Machine-learning estimates, not calculations

Ce(001)/anti-rutile-structured Ti₂N(101) interface by ML-predicted r²SCAN+rVV10 (remark: this method has passed no lab check, and failed one on pairs that react) => work of separation (WoS) 2.8 J/m²